Output of a DFT surrogate (not calculations):

ML-r2SCAN with HSE06 band edges run on CsRbGeS₃ in C2/m, nitrogen substitutional on sulfur, in the growth that favours it most (remark: further charges may be stable) finished: formation energy with the Fermi level at midgap = 2.8 eV
ML-r2SCAN+rVV10 with HSE06 band edges run on Zn4Te3Se in P-43m, Li on Zn's site (remark: further charges may be stable) finished: donor level (0/+1) above E_v = 0.0 eV
ML-HSE06 hybrid DFT run on CdPO₃Cl in Pnma finished: ε_∞ = 2.8
ML-r2SCAN meta-GGA run on CsAgZn₁₂Al₂ in P-62m, neutral missing cesium atom, Cs-rich finished: formation enthalpy = 1.5 eV
ML-r2SCAN meta-GGA run on cobalt-silicon-phosphorus glass (79 at.% Co, 10 at.% Si and 11 at.% P) (remark: a learned potential made the glass) finished: energy of formation = -0.1 eV atom⁻¹
ML-r2SCAN+rVV10 run on Mg3ZnS4 in P-43m, neutral Zn vacancy, Zn-rich finished: formation enthalpy = 5.3 eV
ML-r2SCAN+rVV10 run on ThNi₂(10-10)/Mg₂NF(001) interface (remark: this method failed a lab check) finished: work of separation (WoS) = 1.9 J m-2
ML-r2SCAN meta-GGA run on amorphous Au52Si48 oxide (remark: a learned potential made the glass) finished: static relative permittivity = 8